Machine-learning estimates, not calculations

We ran estimated HSE06 on a nearest-neighbor pair of an extra, interstitial potassium atom and substitutional tungsten on the hafnium sublattice in monoclinic HfO2 [P21/c] (remark: shallow levels aren't counted) and found that its 0/-2 level relative to the VBM is 5.18 eV.